We used a machine-learned model to estimate what the named method would give for every value below; these are not calculations or measurements. Some random noise has been added.

If you need the interfacial segregation energy (energy at the preferred interface site, taking the semiconductor interior as zero) for Zn on the Ge sublattice located at the Ge(110)/Zr5Ge3 boundary (remark: an idealized interface), ML-r2SCAN meta-GGA gives about -0.9 eV.
ML-HSE06 hybrid DFT Eb (positive = bound) for neutral defects for a vacancy of Si next to Cd on Ge's site in zinc-blende SiGe (F-43m, an ordered alloy): 2.0 eV.
[ML-HSE06 hybrid DFT] The interstitial trapping energy (energy before capture minus energy after, neutral charge states throughout) for the defect in diamond-cubic germanium (No. 227) made by adding an interstitial H atom to a single Ga2V defect is 2.1 eV.
If ML-r2SCAN meta-GGA is used for interstitial C at an interface site in the WB2/Si(111) stack (remark: an idealized interface), the resulting segregation energy (minimum dopant energy over interface sites minus its energy within the semiconductor) is about -2.1 eV.
For the binding energy (positive if they attract) (between neutral defects) of a Pt–Cl defect pair (Pt_Si–Cl_Si) in silicon, ML-HSE06 hybrid DFT yields 1.8 eV.
Estimated pairing energy (neutral pair from neutral constituents, > 0 is attractive) for the Fe-O pair (Feᵢ–Oᵢ) in diamond cubic elemental silicon (Fd3̄m, No. 227) (ML-HSE06 hybrid DFT): 0.9 eV.
For diamond cubic Si (Fd-3m) containing an interstitial Na atom attached to a vacancy decorated with three Sb on adjacent substitutional sites, we find the ML-HSE06 hybrid DFT attachment energy (one extra neutral interstitial joining a neutral cluster, positive if bound) to be 1.5 eV.
Note on Al on Ge's site next to interstitial Ru in diamond-cubic Ge (Fd-3m): association energy (energy released on pairing) for neutral defects with ML-HSE06 hybrid DFT is about 1.39 eV.
If ML-HSE06 hybrid DFT is used for the defect in α-Ge made by adding an interstitial Pt atom to the Ga2V cluster (remark: all defects neutral), the resulting interstitial-to-cluster binding energy is 4.1 eV.
ML-HSE06 hybrid DFT association energy (positive means attraction) for neutral defects for a Mn–Li defect pair (Mn_Ge–Li_Ge) in zinc-blende SiGe (F-43m, No. 216, an ordered alloy): 0.89 eV.
The ML-HSE06 hybrid DFT value of the E_bind for neutral defects (positive if bound) for the (Li_i + Sc_i) complex in zinc-blende SiGe (F-43m, #216, long-range-ordered alloy) is 0.7 eV.
For the Ag(001)-on-quartz-structured SiO2(0001) interface carrying a sheet density of 7.8e14 B atoms per cm² (remark: not checked against measurements), we find the ML-r2SCAN meta-GGA interfacial work of separation (both surfaces relaxed, impurity retained by the one that binds it more strongly) to be about 0.1 J m⁻².
For the binding energy (neutral pair from neutral constituents, positive means attraction) of V_As-Cl_As in B3 aluminum arsenide, ML-HSE06 hybrid DFT yields 1.67 eV.
The table lists the ML-r²SCAN+rVV10 work of separation for a film of Sn(100) on TiN(001) with Cl at 6.7 atoms per nm² at the interface (remark: this method has passed no lab check, and failed one on pairs that react) as 0.6 J m⁻².
